Estimated by a model fitted to DFT

Calculations on Sn on Al's site next to interstitial C in alpha-Al2O3 (R-3c) with ML-HSE06 hybrid DFT yield an association energy for neutral pair from neutral constituents (isolated defects minus complex) of 2.04 eV. Calculations on a gallium vacancy next to a beryllium-for-gallium substitution (VGa–BeGa) in InGaZnO4 (P2/m) (an ordered alloy) with ML-HSE06 hybrid DFT yield an association energy for Be(Ga) (q = +1) + V(Ga) (q = 0) + h⁺ ⇌ (Be(Ga)-V(Ga)) (q = +2) (isolated defects minus complex) of 1.26 eV. With surrogate HSE06 hybrid DFT, we obtain for a beryllium-for-carbon substitution next to a gold-for-carbon substitution (BeC–AuC) in 4H-SiC an association energy for neutral pair from neutral constituents (isolated defects minus complex) of 1.99 eV. With ML-estimated HSE06 hybrid DFT, we obtain for the lithium interstitial next to the carbon interstitial (Li(i)–C(i)) in AlN an association energy for neutral pair from neutral constituents (isolated defects minus complex) of 3.42 eV. With estimated HSE06 hybrid DFT, we obtain for As on O's site next to B on Zn's site in wurtzite ZnO (P63mc) an association energy for Fermi energy at mid-gap (isolated defects minus complex) of 1.27 eV. With ML-HSE06 hybrid DFT, we obtain for a fluorine-for-nitrogen substitution next to a calcium-for-silicon substitution (FN–CaSi) in Si2N2O (Cmc21) an association energy for Fermi energy at the conduction band edge (isolated defects minus complex) of -0.79 eV. With ML-predicted HSE06 hybrid DFT, we obtain for a tungsten-for-hafnium substitution next to a nickel-for-hafnium substitution (WHf–NiHf) in o-HfO2 (Pca21) an association energy for Ni(Hf) (q = -3) + W(Hf) (q = -5) ⇌ (Ni(Hf)-W(Hf)) (q = -8) (isolated defects minus complex) of -1.06 eV. Calculations on the nickel interstitial next to a manganese-for-gallium substitution (Ni(i)–Mn(Ga)) in GaN with ML-predicted HSE06 hybrid DFT yield an association energy for Fermi energy at the valence band edge (isolated defects minus complex) of -0.71 eV.